Y2SbO5 (P-43m, no. 215), temperature: 300 K; ML-r2SCAN; volumetric specific heat at constant volume 2.41 MJ/(m³ K)
Be3ZnCd2O6 (P1, no. 1), temperature: 300 K; ML-r2SCAN; volumetric specific heat at constant volume 2.82 MJ/(m³ K)